Surrogate-model predictions (not first-principles results):

Mg3Mn3HgO10 (P2221) | ML-HSE06 | estimated bandgap energy 3.00 eV
MgVO3 (#148), (10-11) surface | ML-r2SCAN | valence band maximum below the vacuum level 4.65 eV
HgGa2Te2 (#166) | ML-r2SCAN+rVV10 | me* 0.253 m₀
a-Hf–Ta–Zr–O (26.4 at.% Hf, 4.2 at.% Ta, 2 at.% Zr and 67.4 at.% O) | ML-r2SCAN+rVV10 (remark: a learned potential made the glass) | tensile modulus 144 GPa
CdBr2 (P-3m1) | ML-r2SCAN+rVV10 (remark: without LO-TO splitting) | top zone-centre optical mode 172 cm-1
ErSi/GaN(000-1) interface | ML-r2SCAN | specific interface energy γi 0.44 J m⁻²
Rb3MoF8 (#3) | ML-HSE06 | estimated bandgap energy 2.40 eV
CsSmP4O12 (#14) | ML-r2SCAN | bulk modulus K 45.9 GPa
YTaO4(010)–Os(0001) interface | ML-r2SCAN+rVV10 (remark: this method failed a lab check) | interface separation energy 0.91 J m⁻²
YAsO4 (Cmcm) | ML-HSE06 | estimated bandgap energy 5.79 eV
ZnMgS (Zn fraction 0.625)/GaPSb (Sb fraction 0.6875) heterojunction grown on GaAs(001) | ML-HSE06 with spin–orbit coupling (remark: this method failed a lab check) | valence-band offset (Zn0.625Mg0.375S minus GaP0.3125Sb0.6875) -2.40 eV
Ra (#194), dilute O_Ra defect | ML-r2SCAN+rVV10 | ΔH_sol (elemental solute reference) -0.57 eV
Re3PTe3 (#176) | ML-r2SCAN | bulk modulus K 48.6 GPa
AgAu2F7 (#2) | ML-r2SCAN | G-modulus 9.6 GPa
Rh2Sn/β-Ga2O3(010) interface | ML-r2SCAN with HSE06 band edges (remark: this method failed a lab check) | Schottky barrier height for electrons 1.06 eV
a-Zn–In–Al–O (31.5 at.% Zn, 12 at.% In, 2.8 at.% Al and 53.7 at.% O) | ML-r2SCAN (remark: a learned potential made the glass) | dielectric constant κ (static) 13.2